a-SiO0.8N0.8/Si by ML-r2SCAN with hybrid band edges (remark: a learned potential made the glass; this method failed a lab check) → conduction-band offset (Si1O0.8N0.8 minus Si) 2.3 eV
a-Si0.7Al0.3O1.85/Si by ML-r2SCAN with hybrid band edges (remark: a learned potential made the glass; this method failed a lab check) → conduction-band offset (Si0.7Al0.3O1.85 minus Si) 2.7 eV
amorphous Zr0.6Hf0.4O2 on 4H-SiC by ML-r2SCAN with hybrid band edges (remark: a learned potential made the glass; this method failed a lab check) → conduction-band offset (Zr0.6Hf0.4O2 minus 4H-SiC) 0.5 eV
a-B0.7La0.3O1.09N0.27/4H-SiC by ML-r2SCAN with hybrid band edges (remark: a learned potential made the glass; this method failed a lab check) → conduction-band offset (B0.7La0.3O1.09N0.27 minus 4H-SiC) 1.8 eV
amorphous Ta0.6Sc0.4O2.1 on 4H-SiC by ML-r2SCAN with hybrid band edges (remark: a learned potential made the glass; this method failed a lab check) → conduction-band offset (Ta0.6Sc0.4O2.1 minus 4H-SiC) 0.4 eV
a-Hf0.8Be0.2O1.8/single-layer MoS2 by ML-r2SCAN with hybrid band edges (remark: a learned potential made the glass; this method failed a lab check) → conduction-band offset (Hf0.8Be0.2O1.8 minus MoS2) 2.5 eV
a-N0.6P0.4O1.9/single-layer WSe2 by ML-r2SCAN with hybrid band edges (remark: a learned potential made the glass; this method failed a lab check) → conduction-band offset (N0.6P0.4O1.9 minus WSe2) 0.8 eV
a-Al0.5Ba0.5O0.76N0.33/InAlAs2 by ML-r2SCAN with hybrid band edges (remark: a learned potential made the glass; this method failed a lab check) → conduction-band offset (Al0.5Ba0.5O0.76N0.33 minus InAlAs2) 1.1 eV
amorphous Sc0.8Ho0.2O1.09N0.27 on Si by ML-r2SCAN with hybrid band edges (remark: a learned potential made the glass; this method failed a lab check; 4f levels left out) → conduction-band offset (Sc0.8Ho0.2O1.09N0.27 minus Si) 1.3 eV
a-Hf0.8P0.2O2.1/GaN by ML-r2SCAN with hybrid band edges (remark: a learned potential made the glass; this method failed a lab check) → conduction-band offset (Hf0.8P0.2O2.1 minus GaN) 2.5 eV
amorphous Lu0.8Hf0.2O1.6 on GaN by ML-r2SCAN with hybrid band edges (remark: a learned potential made the glass; this method failed a lab check) → conduction-band offset (Lu0.8Hf0.2O1.6 minus GaN) 1.5 eV
amorphous Nb0.9Hf0.1O2.45 on SiGe by ML-r2SCAN with hybrid band edges (remark: a learned potential made the glass; this method failed a lab check) → conduction-band offset (Nb0.9Hf0.1O2.45 minus SiGe) 0.5 eV
a-Sc0.5Si0.5O0.7N0.7/GaN by ML-r2SCAN with hybrid band edges (remark: a learned potential made the glass; this method failed a lab check) → conduction-band offset (Sc0.5Si0.5O0.7N0.7 minus GaN) 1.8 eV
a-Ti0.9B0.1O1.19N0.51/single-layer MoTe2 by ML-r2SCAN with hybrid band edges (remark: a learned potential made the glass; this method failed a lab check) → conduction-band offset (Ti0.9B0.1O1.19N0.51 minus MoTe2) -0.1 eV
a-CaO/Ge by ML-r2SCAN with hybrid band edges (remark: a learned potential made the glass; this method failed a lab check) → conduction-band offset (CaO minus Ge) 2.0 eV
a-Ca0.9Hf0.1O1.1/InAs by ML-r2SCAN with hybrid band edges (remark: a learned potential made the glass; this method failed a lab check) → conduction-band offset (Ca0.9Hf0.1O1.1 minus InAs) 2.9 eV
a-LaNbO4/GaAs by ML-r2SCAN with hybrid band edges (remark: a learned potential made the glass; this method failed a lab check) → conduction-band offset (LaNbO4 minus GaAs) 1.4 eV
a-Ti2Y2O7/GaN by ML-r2SCAN with hybrid band edges (remark: a learned potential made the glass; this method failed a lab check) → conduction-band offset (Ti2Y2O7 minus GaN) 1.1 eV
a-Y0.9Be0.1O1.45/GaN by ML-r2SCAN with hybrid band edges (remark: a learned potential made the glass; this method failed a lab check) → conduction-band offset (Y0.9Be0.1O1.45 minus GaN) 1.5 eV
a-La0.6Al0.4O1.09N0.27/single-layer WSe2 by ML-r2SCAN with hybrid band edges (remark: a learned potential made the glass; this method failed a lab check) → conduction-band offset (La0.6Al0.4O1.09N0.27 minus WSe2) 2.4 eV
a-Al0.7Y0.3O1.5/InGaAs2 by ML-r2SCAN with hybrid band edges (remark: a learned potential made the glass; this method failed a lab check) → conduction-band offset (Al0.7Y0.3O1.5 minus InGaAs2) 3.0 eV
a-Hf0.5Zr0.5O1.71P0.19/single-layer MoSe2 by ML-r2SCAN with hybrid band edges (remark: a learned potential made the glass; this method failed a lab check) → conduction-band offset (Hf0.5Zr0.5O1.71P0.19 minus MoSe2) 1.7 eV
a-Ge0.6Mg0.4O1.37N0.15/SiGe by ML-r2SCAN with hybrid band edges (remark: a learned potential made the glass; this method failed a lab check) → conduction-band offset (Ge0.6Mg0.4O1.37N0.15 minus SiGe) 0.9 eV
a-GeTiO4/GaN by ML-r2SCAN with hybrid band edges (remark: a learned potential made the glass; this method failed a lab check) → conduction-band offset (GeTiO4 minus GaN) 1.2 eV
a-Zr0.7Ge0.3O2/InGaP2 by ML-r2SCAN with hybrid band edges (remark: a learned potential made the glass; this method failed a lab check) → conduction-band offset (Zr0.7Ge0.3O2 minus InGaP2) 1.6 eV
a-In0.6Ta0.4O1.9/GaN by ML-r2SCAN with hybrid band edges (remark: a learned potential made the glass; this method failed a lab check) → conduction-band offset (In0.6Ta0.4O1.9 minus GaN) -0.1 eV
amorphous Nb0.8Ti0.2O2.4 on InAs by ML-r2SCAN with hybrid band edges (remark: a learned potential made the glass; this method failed a lab check) → conduction-band offset (Nb0.8Ti0.2O2.4 minus InAs) 2.0 eV
a-Mg0.9Ta0.1O0.7N0.3/single-layer WSe2 by ML-r2SCAN with hybrid band edges (remark: a learned potential made the glass; this method failed a lab check) → conduction-band offset (Mg0.9Ta0.1O0.7N0.3 minus WSe2) 1.9 eV
a-Al0.6Sn0.4O1.7/4H-SiC by ML-r2SCAN with hybrid band edges (remark: a learned potential made the glass; this method failed a lab check) → conduction-band offset (Al0.6Sn0.4O1.7 minus 4H-SiC) -1.0 eV
amorphous Y0.6Hf0.4O1.7 on Si by ML-r2SCAN with hybrid band edges (remark: a learned potential made the glass; this method failed a lab check) → conduction-band offset (Y0.6Hf0.4O1.7 minus Si) 1.6 eV
a-B0.8Si0.2O1.6/4H-SiC by ML-r2SCAN with hybrid band edges (remark: a learned potential made the glass; this method failed a lab check) → conduction-band offset (B0.8Si0.2O1.6 minus 4H-SiC) 3.7 eV
a-Ti0.6Zr0.4O2/Ge by ML-r2SCAN with hybrid band edges (remark: a learned potential made the glass; this method failed a lab check) → conduction-band offset (Ti0.6Zr0.4O2 minus Ge) 1.4 eV